Estimates for ideal, clean interfaces

AlP(111)B covered by hexagonal La(0001) / ML-r²SCAN+rVV10 (remark: this method failed a lab check: work of separation) / ideal work of separation 2.4 J m⁻²
Sc₂O₃(100) covered by HfRu(100) / ML-r²SCAN+rVV10 (remark: this method failed a lab check: work of separation) / ideal work of separation 1.9 J m⁻²
NbRh₃(111) covered by TiIr₃(111) / ML-r²SCAN+rVV10 / ideal work of separation 6 J m⁻²
HoMg(110) covered by Mo₅Si₃(101) / ML-r²SCAN+rVV10 / ideal work of separation 3 J m⁻²
Im-3m W(110) on P-3m1 Pd3P2S8(0001) / ML-r²SCAN+rVV10 (remark: this method failed a lab check: work of separation) / ideal work of separation 1.5 J m⁻²
CuPd(110) on LaB6(111) (calcium hexaboride structure) / ML-r²SCAN+rVV10 (remark: this method has passed no lab check, and failed one on pairs that react) / ideal work of separation 2.4 J m⁻²
P63/mmc Ti3Al(10-10) on Pm-3m LaMg(111) / ML-r²SCAN+rVV10 / ideal work of separation 2.6 J m⁻²
MoO₃(100) covered by Ni(100) / ML-r²SCAN+rVV10 (remark: this method failed a lab check: work of separation) / ideal work of separation 1.6 J m⁻²
AgInTe₂(001) covered by LaRh(010) / ML-r²SCAN+rVV10 (remark: this method failed a lab check: work of separation) / ideal work of separation 1.9 J m⁻²
Ca₃Ti₂O₇(100) covered by Na₂S(111) / ML-r²SCAN+rVV10 / ideal work of separation 0.7 J m⁻²
ZnSnSb₂(110) covered by MgAg(110) / ML-r²SCAN+rVV10 (remark: this method failed a lab check: work of separation) / ideal work of separation 1.2 J m⁻²
TiIr₃(110) covered by Cr₂AlC(0001) / ML-r²SCAN+rVV10 / ideal work of separation 5.5 J m⁻²
SrSn₂As₂(0001) covered by RuAl(111) / ML-r²SCAN+rVV10 / ideal work of separation 3.4 J m⁻²
tetragonal BaTiO₃(100) covered by YPt₃(110) / ML-r²SCAN+rVV10 (remark: this method failed a lab check: work of separation) / ideal work of separation 1.9 J m⁻²
Hf₂Si(211) covered by TaMoN(001) / ML-r²SCAN+rVV10 / ideal work of separation 2.5 J m⁻²
Fm-3m ThSe(100) on Fd-3m MgCu2(110) / ML-r²SCAN+rVV10 / ideal work of separation 1.8 J m⁻²